Within ML-HSE06 with spin–orbit coupling, the junction between ZnCdSe (37.5% Zn) and Zn0.4375Cd0.3125Mg0.25S0.125Se0.875, (001) orientation, at the in-plane lattice constant of Zn0.625Cd0.375Se (remark: this method failed a lab check) is found to have an Ev(Zn0.375Cd0.625Se) - Ev(Zn0.4375Cd0.3125Mg0.25S0.125Se0.875) of 0.29 eV.
the junction between InGaAs (62.5% In) and AlAs, (110) orientation, at the in-plane lattice constant of InP was studied in ML-HSE06 with spin–orbit coupling (remark: this method failed a lab check), where its Ev(In0.625Ga0.375As) - Ev(AlAs) equals 0.46 eV.
Within ML-HSE06 with spin–orbit coupling, Zn0.6875Cd0.3125S0.125Se0.875/Zn0.8125Mg0.1875S0.375Te0.625 on In0.25Al0.75As(001) (remark: this method failed a lab check) is found to have an Ev(Zn0.6875Cd0.3125S0.125Se0.875) - Ev(Zn0.8125Mg0.1875S0.375Te0.625) of -0.65 eV.
the junction between In0.3125Al0.6875As0.6875Sb0.3125 and ZnTe, (001) orientation, at the in-plane lattice constant of GaSb was studied in ML-HSE06 with spin–orbit coupling (remark: this method failed a lab check), where its Ev(In0.3125Al0.6875As0.6875Sb0.3125) - Ev(ZnTe) equals 0.18 eV.
the junction between InP and InAsP (25% P), (110) orientation, at the in-plane lattice constant of InAs was studied in ML-HSE06 with spin–orbit coupling (remark: this method failed a lab check), where its Ev(InP) - Ev(InAs0.75P0.25) equals -0.21 eV.
the junction between In0.1875Al0.125Ga0.6875As and Hg0.3125Zn0.6875S0.125Se0.875, (001) orientation, at the in-plane lattice constant of In0.375Ga0.625As was studied in ML-HSE06 with spin–orbit coupling (remark: this method failed a lab check), where its Ev(In0.1875Al0.125Ga0.6875As) - Ev(Hg0.3125Zn0.6875S0.125Se0.875) equals 0.58 eV.
Within ML-HSE06 with spin–orbit coupling, the junction between GaAsP (31.25% P) and AlP, (001) orientation, at the in-plane lattice constant of InP (remark: this method failed a lab check) is found to have an Ev(GaAs0.6875P0.3125) - Ev(AlP) of 0.75 eV.
the junction between InAs and ZnCdSe (18.75% Zn), (001) orientation, at the in-plane lattice constant of AlSb was studied in ML-HSE06 with spin–orbit coupling (remark: this method failed a lab check), where its Ev(InAs) - Ev(Zn0.1875Cd0.8125Se) equals 0.74 eV.
the junction between Al0.375Ga0.625As0.8125P0.1875 and AlGaAs (37.5% Al), (001) orientation, at the in-plane lattice constant of GaAs was studied in ML-HSE06 with spin–orbit coupling (remark: this method failed a lab check), where its Ev(Al0.375Ga0.625As0.8125P0.1875) - Ev(Al0.375Ga0.625As) equals -0.06 eV.
Within ML-HSE06 with spin–orbit coupling, the junction between Al0.5625Ga0.4375As0.75P0.25 and InGaP (31.25% In), (001) orientation, at the in-plane lattice constant of GaP (remark: this method failed a lab check) is found to have an Ev(Al0.5625Ga0.4375As0.75P0.25) - Ev(In0.3125Ga0.6875P) of 0.09 eV.
Within ML-HSE06 with spin–orbit coupling, the junction between Al0.3125Ga0.6875As0.0625P0.9375 and AlP, (110) orientation, at the in-plane lattice constant of GaP (remark: this method failed a lab check) is found to have an Ev(Al0.3125Ga0.6875As0.0625P0.9375) - Ev(AlP) of 0.47 eV.
the junction between In0.125Al0.6875Ga0.1875P and In0.125Al0.875As0.9375P0.0625, (110) orientation, at the in-plane lattice constant of GaAs was studied in ML-HSE06 with spin–orbit coupling (remark: this method failed a lab check), where its Ev(In0.125Al0.6875Ga0.1875P) - Ev(In0.125Al0.875As0.9375P0.0625) equals -0.32 eV.
the junction between InP and In0.125Al0.625Ga0.25As, (110) orientation, at the in-plane lattice constant of In0.5625Al0.4375P was studied in ML-HSE06 with spin–orbit coupling (remark: this method failed a lab check), where its Ev(InP) - Ev(In0.125Al0.625Ga0.25As) equals 0.04 eV.
the junction between InGaAs (18.75% In) and Al0.375Ga0.625As0.75Sb0.25, (001) orientation, at the in-plane lattice constant of GaAs was studied in ML-HSE06 with spin–orbit coupling (remark: this method failed a lab check), where its Ev(In0.1875Ga0.8125As) - Ev(Al0.375Ga0.625As0.75Sb0.25) equals -0.13 eV.
Within ML-HSE06 with spin–orbit coupling, the junction between GaAs and ZnCdS (68.75% Zn), (001) orientation, at the in-plane lattice constant of GaAs (remark: this method failed a lab check) is found to have an Ev(GaAs) - Ev(Zn0.6875Cd0.3125S) of 1.41 eV.
Within ML-HSE06 with spin–orbit coupling, the junction between In0.1875Ga0.8125As0.125Sb0.875 and AlAs, (110) orientation, at the in-plane lattice constant of InP (remark: this method failed a lab check) is found to have an Ev(In0.1875Ga0.8125As0.125Sb0.875) - Ev(AlAs) of 1.34 eV.